Calculated results with some random noise added

[approximate HSE06] 4H-SiC (space group P63mc), vanadium (V, which isn't a vacancy) on Si's site next to a vacancy of Si (remark: vanadium_Si–v_Si(+1) can rearrange into a lower defect; vanadium_Si–v_Si can rearrange into a lower defect; v_Si can rearrange into a lower defect): binding energy (positive if they attract) (vanadium_Si(+1) + v_Si(0) → vanadium_Si–v_Si(+1)) = 0 eV
[approximate HSE06] ZnGaInO4 (space group P2/m), Zn–Si defect pair (Zn_Ga–Si_Ga), an ordered alloy: binding energy (positive if they attract) (between neutral defects) = 3.09 eV
[approximate HSE06] molybdenite (MoS2) (space group P63/mmc), Ti–O defect pair (Ti_Mo–O_S): binding energy (positive if they attract) (Fermi level at mid-gap) = 0.36 eV
[approximate HSE06] bixbyite In2O3 (space group Ia-3), Zn–Zn defect pair (Zn_In–Zn_In): binding energy (positive if they attract) (between neutral defects) = 1.26 eV
[approximate HSE06] HfO2 (space group Pca21), La on Hf's site next to Ta on Hf's site (remark: the host may rearrange around La_Hf–Ta_Hf(+2)): transition level below conduction band (+2/+1) = 5.43 eV
[approximate HSE06] wurtzite ZnO (space group P63mc), S on O's site next to Sn on Zn's site: transition level above valence band (+2/0) = 2.25 eV
[approximate HSE06] c-BN, vacancy–Mg defect pair (V_B–Mg_B) (remark: Mg_B–v_B(0) can rearrange into a lower defect; Mg_B–v_B can rearrange into a lower defect): transition level above valence band (0/-1) = 1.77 eV
[approximate HSE06] HfZrO4 (space group Pc), Ga on Hf's site next to Y on Zr's site, an ordered alloy: binding energy (positive if they attract) (between neutral defects) = 1.24 eV
[approximate HSE06] CdTe, Na–Ga defect pair (Na_Cd–Ga_Cd): binding energy (positive if they attract) (Fermi level at the valence band's top) = 0.4 eV
[approximate HSE06] AlAs (space group F-43m), Co migration by the interstitial mechanism, zinc-blende, charge +1, unpaired electrons: 2: migration barrier (in all three dimensions) = 0.1 eV
[approximate HSE06] 2H-WSe2, H–H defect pair (H_i–H_i): binding energy (positive if they attract) (Fermi level at the valence band's top) = -0.25 eV
[approximate HSE06] AlN, N–Sc defect pair (N_i–Sc_Al): binding energy (positive if they attract) (Sc_Al(0) + N_i(-3) → Sc_Al–N_i(-3)) = 0.58 eV
[approximate HSE06] diamond cubic Si (space group Fd-3m), Se on Si's site next to interstitial N: binding energy (positive if they attract) (Fermi level at mid-gap) = 1.67 eV
[approximate HSE06] GaN, nitrogen–gallium divacancy (V_N–V_Ga) (remark: a lower state of v_Ga–v_N(+2) may be missing): transition level above valence band (+2/+1) = 0.89 eV
[approximate HSE06] α-Al2O3, Mg–C defect pair (Mg_Al–C_Al) (remark: C_Al–Mg_Al(-6) can rearrange into a lower defect; C_Al–Mg_Al(-6) has rearranged away from the named sites; the host may rearrange around C_Al–Mg_Al(-6); some electrons of C_Al–Mg_Al(-6) may be the host's own; C_Al–Mg_Al(-6) may not be converged; the host may rearrange around C_Al(-3)): binding energy (positive if they attract) (C_Al(-3) + Mg_Al(-1) + 2 e⁻ → C_Al–Mg_Al(-6)) = -0.18 eV
[approximate HSE06] monoclinic ZrO2, Si–C defect pair (Si_Zr–C_O): binding energy (positive if they attract) (between neutral defects) = 1.77 eV